# Learned estimates of DFT results for possibly hypothetical materials (not simulated directly)

Q: What does ML-r2SCAN give for SmScSeS2 (Pna21)?
A: The mean κ_lat at 300 K with no phonon–isotope scattering (r2SCAN phonon BTE) is 1.96 W/(m K).

Q: What does ML-r2SCAN give for tetragonal LaGa(PO₄)₂ (I4̄m2, no. 119) (300 K)?
A: The κ_L (isotopically pure) is 3.6 W/(m K).

Q: What does ML-r2SCAN give for cubic FrNaHgF₆ (P2₁3, no. 198) (300 K)?
A: The κ_L (isotopically pure) is 0.67 W/(m K).

Task: estimate the ML-r2SCAN+rVV10 result for In2Te2S (Cc) (at 300 K).
Answer: κ_L (isotopically pure) 1.93 W/(m K)

Task: estimate the ML-r2SCAN result for monoclinic YS₂ (C2/m, no. 12) (temperature: 300).
Answer: mean κ_lat at 300 K with no phonon–isotope scattering (r2SCAN phonon BTE) 8.1 W/(m K)

Task: estimate the ML-r2SCAN result for cubic Pa₆Zn₄Hg₂O₂₁ (P2₁3, no. 198) (300 K).
Answer: κ_L (isotopically pure) 1.37 W/(m K)

Q: What does ML-r2SCAN+U give for Ca2V2CuTeO10 (P21/c) (at 300 K)?
A: The κ_L (isotopically pure) is 2.36 W/(m K).

Task: estimate the ML-r2SCAN result for monoclinic Sr₃P₁₄ (P2₁/c, no. 14) (300 K).
Answer: κ_L (isotopically pure) 0.56 W/(m K)

Task: estimate the ML-r2SCAN result for orthorhombic Y₂Mo₃O₁₂ (Pba2, no. 32).
Answer: mean κ_lat at 300 K with no phonon–isotope scattering (r2SCAN phonon BTE) 1.04 W/(m K)

Task: estimate the ML-r2SCAN+rVV10 result for monoclinic Ca₃SnP₃ (P2₁/c, no. 14) (300 K).
Answer: κ_L (isotopically pure) 1.45 W/(m K)

Task: estimate the ML-r2SCAN+rVV10 result for rhombohedral SmSeI (R3̄m, no. 166) (300 K).
Answer: κ_L (isotopically pure) 2.23 W/(m K)

Q: What does ML-r2SCAN give for triclinic SrCaLaNbO₆ (P1̄, no. 2) (300 K)?
A: The κ_L (isotopically pure) is 1.83 W/(m K).

Task: estimate the ML-r2SCAN result for triclinic BiInO₃ (P1̄, no. 2).
Answer: mean κ_lat at 300 K with no phonon–isotope scattering (r2SCAN phonon BTE) 2.54 W/(m K)

Q: What does ML-r2SCAN give for Ni2SrSi6O12N2 (P-3) (at 300 K)?
A: The κ_L (isotopically pure) is 3.8 W/(m K).

Q: What does ML-r2SCAN+rVV10 give for triclinic Be₃Sn₃As₄P₂ (P1̄, no. 2) (temperature: 300)?
A: The mean κ_lat at 300 K with no phonon–isotope scattering (r2SCAN phonon BTE) is 22.9 W/(m K).

Q: What does ML-r2SCAN give for orthorhombic La₂TiO₅ (temperature: 300)?
A: The mean κ_lat at 300 K with no phonon–isotope scattering (r2SCAN phonon BTE) is 2.77 W/(m K).

Q: What does ML-r2SCAN give for orthorhombic BaInF₅ (P2₁2₁2₁, no. 19)?
A: The mean κ_lat at 300 K with no phonon–isotope scattering (r2SCAN phonon BTE) is 1.10 W/(m K).

Task: estimate the ML-r2SCAN result for orthorhombic GdAlO₃ (Pnma, no. 62) (300 K).
Answer: κ_L (isotopically pure) 10.2 W/(m K)

Q: What does ML-r2SCAN+rVV10 give for monoclinic Al₂In₄Bi₃Se₈S₄ (C2/c, no. 15)?
A: The mean κ_lat at 300 K with no phonon–isotope scattering (r2SCAN phonon BTE) is 0.83 W/(m K).

Q: What does ML-r2SCAN give for triclinic TaMnTcO₆ (P1̄, no. 2) (300 K)?
A: The κ_L (isotopically pure) is 7.1 W/(m K).

Q: What does ML-r2SCAN give for Na3Cr(PtO3)3 (Ama2) (at 300 K)?
A: The κ_L (isotopically pure) is 11.3 W/(m K).

Task: estimate the ML-r2SCAN result for hexagonal Sr₅Re₃S₁₅I (P6₃cm, no. 185) (300 K).
Answer: κ_L (isotopically pure) 0.50 W/(m K)

Task: estimate the ML-r2SCAN+U result for monoclinic SrFeF₅ (Cm, no. 8) (300 K).
Answer: κ_L (isotopically pure) 1.09 W/(m K)

Q: What does ML-r2SCAN give for monoclinic LiHoGa₂PS₄ (Cm, no. 8)?
A: The mean κ_lat at 300 K with no phonon–isotope scattering (r2SCAN phonon BTE) is 4.2 W/(m K).

Task: estimate the ML-r2SCAN result for rhombohedral ordered ZnSe₀.₈Te₀.₂ (R3m, no. 160) (300 K).
Answer: κ_L (isotopically pure) 11.6 W/(m K)

Q: What does ML-r2SCAN give for Y2BaGaBO7 (P3)?
A: The mean κ_lat at 300 K with no phonon–isotope scattering (r2SCAN phonon BTE) is 2.62 W/(m K).

Task: estimate the ML-r2SCAN result for rhombohedral CsPt₂Te₃ (R3̄m, no. 166).
Answer: mean κ_lat at 300 K with no phonon–isotope scattering (r2SCAN phonon BTE) 1.57 W/(m K)

Q: What does ML-r2SCAN give for triclinic K₄MgSe₁₄ (P1, no. 1) (temperature: 300)?
A: The mean κ_lat at 300 K with no phonon–isotope scattering (r2SCAN phonon BTE) is 0.33 W/(m K).

Task: estimate the ML-r2SCAN result for ZrIn4Ag4Te2Se9 (I41/acd).
Answer: mean κ_lat at 300 K with no phonon–isotope scattering (r2SCAN phonon BTE) 0.53 W/(m K)

Task: estimate the ML-r2SCAN result for orthorhombic Sr₂YZr₃SnN₇ (Ccce, no. 68) (temperature: 300).
Answer: mean κ_lat at 300 K with no phonon–isotope scattering (r2SCAN phonon BTE) 4.9 W/(m K)

Task: estimate the ML-r2SCAN result for tetragonal SiPb₃O₈ (P4/mmm, no. 123) (300 K).
Answer: κ_L (isotopically pure) 4.8 W/(m K)

Q: What does ML-r2SCAN+rVV10 give for orthorhombic Ca₃GeS₄ (Pmm2, no. 25) (300 K)?
A: The κ_L (isotopically pure) is 3.4 W/(m K).